Machine-learning estimates, not calculations

Crystal & Space group & System & Theory & Remark & Result \\
\hline
zinc-blende ZnS & - & C interstitial next to a Fe interstitial (Cᵢ–Feᵢ) & ML-DFT-HSE06 & - & Eb ((Cᵢ–Feᵢ)⁺¹ formed from Cᵢ⁰ + Feᵢ⁺¹, positive means attraction) 0.99 eV \\
diamond cubic Si & Fd-3m & Ag on Si's site next to interstitial Cl & ML-DFT-HSE06 & shallow levels aren't counted & acceptor level (-1/0) above Ev 0.9 eV \\
monoclinic HfO2 & P21/c & interstitial O next to interstitial vanadium (V, which isn't a vacancy) & ML-DFT-HSE06 & shallow levels aren't counted & donor level (0/+1) above Ev 3.17 eV \\
β-silicon nitride & P6₃/m & B atom occupying a Si lattice site next to a Sr atom occupying a Si lattice site (B_{Si}–Sr_{Si}) & estimated DFT-HSE06 & - & Eb ((B_{Si}–Sr_{Si})⁻³ formed from B_{Si}⁻¹ + Sr_{Si}⁻², positive means attraction) -0.58 eV \\
HfSiO₄ (hafnium silicate) & I4₁/amd & Be atom occupying a Hf lattice site next to a Ta atom occupying a Si lattice site (Be_{Hf}–Ta_{Si}) & ML-predicted DFT-HSE06 & - & Eb (neutral defects, positive means attraction) 5.61 eV \\
CuAu-type InGaAs₂ & - & Ge atom occupying a Ga lattice site next to an Y atom occupying a Ga lattice site (Ge_{Ga}–Y_{Ga}), an ordered alloy & ML-DFT-HSE06 & - & Eb (Fermi level in the middle of the gap, positive means attraction) 0.01 eV \\
alpha-quartz SiO2 & P3221 & interstitial Cu next to interstitial Si & ML-estimated DFT-HSE06 & shallow levels aren't counted & double acceptor level (-2/-1) above Ev 7.6 eV \\
4H-silicon carbide & - & Cl atom occupying a C lattice site next to a K atom occupying a C lattice site (Cl_{C}–K_{C}) & ML-estimated DFT-HSE06 & shallow levels aren't counted & transition level (+4/+5) above Ev 0 eV \\
bixbyite yttrium oxide & - & Mo atom occupying an Y lattice site next to the Y vacancy (Mo_{Y}–V_{Y}) & surrogate DFT-HSE06 & - & Eb ((Mo_{Y}–V_{Y})⁻¹ formed from Mo_{Y}⁺² + V_{Y}⁻³, positive means attraction) 2.04 eV \\
zinc-blende InP & F-43m & Mg on In's site next to Re on In's site & estimated DFT-HSE06 & - & Eb ((Mg_{In}–Re_{In})⁺¹ formed from Mg_{In}⁻¹ + Re_{In}⁺², positive means attraction) 0.56 eV \\
α-Al2O3 & R-3c & Ti on Al's site next to W on Al's site & estimated DFT-HSE06 & - & Eb (neutral defects, positive means attraction) 0.52 eV \\
zinc-blende boron nitride & - & Ca atom occupying a B lattice site next to a P atom occupying a N lattice site (Ca_{B}–P_{N}) & surrogate DFT-HSE06 & shallow levels aren't counted & acceptor level (-1/0) above Ev 2.44 eV \\
monoclinic zirconia & P2₁/c & Zr vacancy next to a vanadium interstitial & ML-predicted DFT-HSE06 & - & Eb (neutral defects, positive means attraction) 7.96 eV \\
GaAs (gallium arsenide) & - & diffusion of Ga-site W via Ga vacancies, charge state 0 & estimated DFT-r2SCAN & - & migration barrier 2.18 eV \\
rutile tin dioxide & - & O vacancy next to a vanadium interstitial & ML-estimated DFT-HSE06 & shallow levels aren't counted & transition level (+3/+5) above Ev 1.17 eV \\
C & Fd-3m & Se on C's site next to Sn on C's site & surrogate DFT-HSE06 & - & Eb ((Se_{C}–Sn_{C})⁻¹ formed from Se_{C}⁰ + Sn_{C}⁰ + e⁻, positive means attraction) -0.94 eV \\
MgO (magnesium oxide) & - & Ca atom occupying a Mg lattice site next to a H interstitial (Ca_{Mg}–Hᵢ) & estimated DFT-HSE06 & - & Eb ((Ca_{Mg}–Hᵢ)⁻¹ formed from Ca_{Mg}⁰ + Hᵢ⁻¹, positive means attraction) 0.29 eV \\
sinoite (disilicon dinitride oxide) & - & P atom occupying a Si lattice site next to a Sr atom occupying a Si lattice site (P_{Si}–Sr_{Si}) & ML-DFT-HSE06 & shallow levels aren't counted & donor level (0/+1) above Ev 1.27 eV \\
AlN (aluminum nitride) & - & Mn atom occupying an Al lattice site next to a Sn atom occupying an Al lattice site (Mn_{Al}–Sn_{Al}) & ML-predicted DFT-HSE06 & shallow levels aren't counted & triple donor level (+2/+3) above Ev 0.08 eV \\
molybdenite (molybdenum disulfide) & P6₃/mmc & Cl atom occupying a S lattice site next to a Na interstitial (Cl_{S}–Naᵢ) & ML-estimated DFT-HSE06 & shallow levels aren't counted & donor level (0/+1) above Ev 1.32 eV \\
ZnSe (zinc selenide) & - & K interstitial next to a Ni interstitial (Kᵢ–Niᵢ) & surrogate DFT-HSE06 & - & Eb (Fermi level in the middle of the gap, positive means attraction) 0.1 eV \\
HfZrO4 & Pc & C on O's site next to Se on O's site, an ordered alloy & surrogate DFT-HSE06 & shallow levels aren't counted & transition level (+4/+6) above Ev 2.57 eV \\
BeO (beryllium oxide) & P6₃mc & interstitial La diffusion, wurtzite, charge state +3 & ML-DFT-r2SCAN & - & migration barrier 2.56 eV \\
InGaZnO₄ (IGZO) & P2/m & Li atom occupying a Ga lattice site next to a Ti atom occupying an In lattice site (Li_{Ga}–Ti_{In}), an ordered alloy & ML-estimated DFT-HSE06 & shallow levels aren't counted & donor level (0/+1) above Ev 0.46 eV \\
rutile titanium dioxide & - & Ti vacancy next to a Be interstitial (V_{Ti}–Beᵢ) & ML-predicted DFT-HSE06 & - & Eb (neutral defects, positive means attraction) 5.03 eV \\
diamond-cubic Ge & Fd-3m & Ba on Ge's site next to P on Ge's site & ML-estimated DFT-HSE06 & shallow levels aren't counted & acceptor level (-1/0) above Ev 0.45 eV \\
GaN (gallium nitride) & - & interstitial Au diffusion, charge state -1 & surrogate DFT-HSE06 & - & migration barrier 1 eV \\
GaSb (gallium antimonide) & - & diffusion of Ga-site Sn via Ga vacancies, charge state 0 & ML-estimated DFT-r2SCAN & - & migration barrier 1.75 eV \\